Surrogate-model predictions

At the estimated r2SCAN level, Mo migration by the interstitial mechanism in WS2 [P63/mmc] (bulk 2H, charge +2) shows a migration barrier of 1.38 eV.